* Cd3ZnS4 (space group P-43m), neutral Cd vacancy, Cd-rich: ML-r2SCAN+rVV10 unrelaxed formation energy 4.69 eV
* C14H12CaMg5O8 (space group Aea2, No. 41), neutral V(Ca), μ_Ca at the Ca-rich limit: ML-r2SCAN+rVV10 unrelaxed formation energy 9.9 eV
* Ti3GaC (space group Pm-3m), neutral Ga vacancy, Ga-rich: ML-r²SCAN unrelaxed formation energy 3.96 eV
* Ra3V4Zn3O16 (space group I-4m2), neutral V vacancy, V-rich: ML-r²SCAN unrelaxed formation energy 16.8 eV
* LiTa2B6 (space group P6/mmm), neutral Ta vacancy, Ta-rich: ML-r²SCAN unrelaxed formation energy 3.13 eV
* SrZr(BO3)2 (space group R-3, No. 148), neutral V(Sr), μ_Sr at the Sr-rich limit: ML-r²SCAN unrelaxed formation energy 12.5 eV
* MnSi2 (space group P6222, No. 180), neutral V(Mn), μ_Mn at the Mn-rich limit: ML-r²SCAN unrelaxed formation energy 2.73 eV
* VOF3 (space group P21/c, No. 14), neutral v(O), μ_O at the O-rich limit: ML-r2SCAN+rVV10 unrelaxed formation energy 3.43 eV
* Ca3Sb2Ge2 (space group Immm), neutral Ge vacancy, Ge-rich: ML-r²SCAN unrelaxed formation energy 0.96 eV
* Zr3Co8Cu (space group R3m, No. 160), neutral V(Zr), μ_Zr at the Zr-rich limit: ML-r²SCAN unrelaxed formation energy 3.10 eV
* BePdF4 (space group I4/mcm), neutral F vacancy, F-rich: ML-r²SCAN unrelaxed formation energy 5.3 eV
* RuPdAs6 (space group Pn-3), neutral As vacancy, As-rich: ML-r²SCAN unrelaxed formation energy 3.06 eV
* Ba2YGaTe5 (space group Cmc21, No. 36), neutral V(Ba), μ_Ba at the Ba-rich limit: ML-r²SCAN unrelaxed formation energy 6.4 eV
* Y(TeO3)F (space group P21/m, No. 11), neutral V(O), μ_O at the O-rich limit: ML-r²SCAN unrelaxed formation energy 3.83 eV
* Zn2Al (space group I4/mmm), neutral Al vacancy, Al-rich: ML-r²SCAN unrelaxed formation energy 0.69 eV
* MgAlBO4 (space group Imma, No. 74), neutral V(Mg), μ_Mg at the Mg-rich limit: ML-r²SCAN unrelaxed formation energy 10.2 eV
* CoMoN2 (space group P63/mmc, No. 194), neutral V(Co), μ_Co at the Co-rich limit: ML-r²SCAN unrelaxed formation energy 1.11 eV
* LaNiPb (space group P63/mmc, No. 194), neutral V(Ni), μ_Ni at the Ni-rich limit: ML-r²SCAN unrelaxed formation energy 0.449 eV
* Sr4MgRu5 (space group P4/mmm, No. 123), neutral V(Sr), μ_Sr at the Sr-rich limit: ML-r²SCAN unrelaxed formation energy 2.20 eV
* BiGa3(BO3)4 (space group R32), neutral O vacancy, O-rich: ML-r²SCAN unrelaxed formation energy 6.0 eV
* NbN2 (space group I4/mmm), neutral Nb vacancy, Nb-rich: ML-r²SCAN unrelaxed formation energy 9.2 eV
* Ca4O3(OH)2 (space group P-3m1, No. 164), neutral V(O), μ_O at the O-rich limit: ML-r²SCAN unrelaxed formation energy 5.2 eV
* Sr2NbN3 (space group C2/c), neutral Sr vacancy, Sr-rich: ML-r²SCAN unrelaxed formation energy 6.9 eV
* CaSrTi2O6 (space group I4mm, No. 107), neutral V(Ti), μ_Ti at the Ti-rich limit: ML-r²SCAN unrelaxed formation energy 17.5 eV